The following values are all machine-learning estimates of the named functional's results, rather than calculations or measurements. Some random noise has been added.

The estimated hybrid DFT (HSE06) functional places the association energy (energy released on pairing) for neutral pair from neutral constituents for In on Ca's site next to W on Ca's site in CaF2 (Fm-3m) at 0.4 eV.
Modelling Li on Ca's site next to interstitial O in CaF2 (Fm-3m) with estimated hybrid DFT (HSE06), one finds that the pairing energy (positive means attraction) for neutral pair from neutral constituents is about 1.7 eV.
The binding energy (positive if they attract) (between neutral defects) for Au on the Ce site neighboring Mn on the Ce site in ceria (CeO2) (Fm-3m, cubic), according to estimated hybrid DFT (HSE06), is about 0.8 eV.
For the pair binding energy of 1L-MoS2 with a single S adatom sitting right next to P on the S sublattice (remark: all defects neutral), estimated hybrid DFT (HSE06) yields 2.0 eV.
Property: pairwise binding energy; system: substitutional F on the Se site as a nearest neighbour of an added vanadium atom on top of the layer in 1L-MoSe2 (remark: all defects neutral); estimated hybrid DFT (HSE06) value: 2.6 eV.
Density functional theory with estimated hybrid DFT (HSE06) puts the binding energy E_b (energy cost of separating the pair) for neutral pair from neutral constituents for Alᵢ–Oᵢ in cubic scandium oxide (Ia-3, #206) at about 6.25 eV.
With the estimated hybrid DFT (HSE06) functional, the binding energy of the complex (energy released on pairing) for neutral defects for the (Y_{Ce}–Ti_{Ce}) defect complex in ceria (CeO2) works out to about 0.92 eV.
Result for cobalt on the molybdenum site paired with hydrogen on the sulfur site in 2H-molybdenum disulfide, estimated hybrid DFT (HSE06) level, binding energy (positive if they attract) (between neutral defects): 1.4 eV.
The binding energy for neutral pair from neutral constituents (positive = bound) that estimated hybrid DFT (HSE06) assigns to the Pd-Au pair (Pd_Cu–Au_i) in cubic Cu2O (cuprous oxide) (Pn-3m, #224) is 1.4 eV.
The estimated hybrid DFT (HSE06) number for the pairing energy (isolated neutral defects minus neutral pair, positive if bound) of 1L-MoSe2 with the Sc-on-Mo substitution sitting right next to the V_Mo defect is 0.84 eV.
Going by estimated hybrid DFT (HSE06), the complex binding energy (positive if bound) for neutral defects for the Na_{Sn}-Moᵢ complex in α-OSn should be about 0.7 eV.
Modelling P on O's site next to Se on O's site in HfO2 (Pca21) with estimated hybrid DFT (HSE06), one finds that the binding energy of the complex (energy released on pairing) for neutral defects is 1.4 eV.
Entry for interstitial vanadium adjacent to interstitial S in zinc-blende gallium antimonide (#216): estimated hybrid DFT (HSE06) pair binding energy (> 0 is attractive) for neutral pair from neutral constituents = about 1.38 eV.
Result for a substitutional Se impurity at the N site complexed with a substitutional Sb impurity at the B site in h-BN, estimated hybrid DFT (HSE06) level, binding energy (positive if they attract) (between neutral defects): 2.3 eV.
The estimated hybrid DFT (HSE06) number for the pairing energy (isolated defects minus complex) for neutral defects of the (As_O + Sc_i) complex in sinoite (disilicon dinitride oxide) is 5.02 eV.
